Estimates for ideal, clean interfaces

compound, functional, remark, result
perovskite KMgH3 (110) on perovskite YScO3 (100), estimated r2SCAN+rVV10, -, ideal work of separation (W_sep) 2.06 J m⁻²
orthorhombic PtGe2 (010) on tetragonal SnO (001), estimated r2SCAN+rVV10, this method failed a lab check: work of separation, ideal work of separation (W_sep) 0.67 J m⁻²
Fm-3m LaMg3(100) on I-42m Cu2WS4(001), estimated r2SCAN+rVV10, this method failed a lab check: work of separation, ideal work of separation (W_sep) 1.27 J m⁻²
α-Pt2Si (112) on orthorhombic La2TiO5 (001), estimated r2SCAN+rVV10, this method failed a lab check: work of separation, ideal work of separation (W_sep) 1.18 J m⁻²
R-3m Bi4Se3(0001) on F-43m AlP(111)A, estimated r2SCAN+rVV10, this method failed a lab check: work of separation, ideal work of separation (W_sep) 1.21 J m⁻²
cubic TaC (100) on bcc Mo (111), estimated r2SCAN+rVV10, -, ideal work of separation (W_sep) 3.26 J m⁻²
CsCl-type NdZn (110) on rhombohedral SnSb2Te4 (0001), estimated r2SCAN+rVV10, this method failed a lab check: work of separation, ideal work of separation (W_sep) 1.59 J m⁻²
rhombohedral Bi4Se3 (0001) on hexagonal AuSn (0001), estimated r2SCAN+rVV10, -, ideal work of separation (W_sep) 1.02 J m⁻²
tetragonal TaAs (001) on cubic Y2Ti2O7 (110), estimated r2SCAN+rVV10, this method failed a lab check: work of separation, ideal work of separation (W_sep) 1.7 J m⁻²
cubic Fe (110) on tetragonal TiAl3 (101), estimated r2SCAN+rVV10, -, ideal work of separation (W_sep) 4.07 J m⁻²
Pm-3m ThTe(111) on I4/mmm NbPd3(101), estimated r2SCAN+rVV10, -, ideal work of separation (W_sep) 3.37 J m⁻²
P4/mmm TaRu(101) on Fm-3m BaF2(111), estimated r2SCAN+rVV10, this method failed a lab check: work of separation, ideal work of separation (W_sep) 1.07 J m⁻²
I4/mmm TiAl3(112) on Fm-3m YSe(100), estimated r2SCAN+rVV10, -, ideal work of separation (W_sep) 1.41 J m⁻²
Ce(111) on HfSi2(101) (C49 structure), estimated r2SCAN+rVV10, "this method has passed no lab check, and failed one on pairs that react", separation work 2.88 J m⁻²
orthorhombic PdGe (111) on rhombohedral RbNdO2 (0001), estimated r2SCAN+rVV10, this method failed a lab check: work of separation, ideal work of separation (W_sep) 0.57 J m⁻²
L12 Ni3Si (111) on face-centered cubic Ni (111), estimated r2SCAN+rVV10, -, ideal work of separation (W_sep) 4.95 J m⁻²
tetragonal Zn3P2 (001) on orthorhombic CoAsS (010), estimated r2SCAN+rVV10, -, ideal work of separation (W_sep) 0.89 J m⁻²
A15 Nb3Te (111) on orthorhombic ZnSb (001), estimated r2SCAN+rVV10, this method failed a lab check: work of separation, ideal work of separation (W_sep) 2.44 J m⁻²
I4/mmm In(101) on I4/mmm NbGa3(112), estimated r2SCAN+rVV10, -, ideal work of separation (W_sep) 1.55 J m⁻²
α-Al (100) on trigonal CaI2 (0001), estimated r2SCAN+rVV10, this method failed a lab check: work of separation, ideal work of separation (W_sep) 0.23 J m⁻²
orthorhombic Sc2S3 (001) on cubic AlSb (100), estimated r2SCAN+rVV10, -, ideal work of separation (W_sep) 0.85 J m⁻²
cubic InP (100) on tetragonal PrOCl (001), estimated r2SCAN+rVV10, -, ideal work of separation (W_sep) 0.49 J m⁻²
cubic CdS (100) on orthorhombic CaCl2 (010), estimated r2SCAN+rVV10, -, ideal work of separation (W_sep) 0.45 J m⁻²
hexagonal LaGa2 (10-12) on fcc Au (111), estimated r2SCAN+rVV10, -, ideal work of separation (W_sep) 2.35 J m⁻²